Surrogate-model predictions

## zinc blende indium monophosphide [F4̄3m], interstitial manganese (Mnᵢ) diffusion, singly positive
ML-r2SCAN meta-GGA results
migration barrier: 0.66 eV

## LiTaO3 [R3c], As migration by the interstitial mechanism, rhombohedral, charge -1
ML-estimated r2SCAN meta-GGA results
migration barrier: 0.76 eV